According to ML-r²SCAN+rVV10, P1 S3 Te4 Y8 [#166] has a reflectivity (450 nm) of 23.9 %.
According to ML-r2SCAN, Na2 Sn1 [#63] has a reflectivity (450 nm) of 46.9 %.
At the ML-r2SCAN level, Co3 Cu2 Fe3 Ga4 V4 [#123] shows an imaginary part of the dielectric constant due to interband transitions at 2 eV of 27.8.
At the ML-r2SCAN level, C3 Hf1 Ti2 [#71] shows an E of 453 GPa.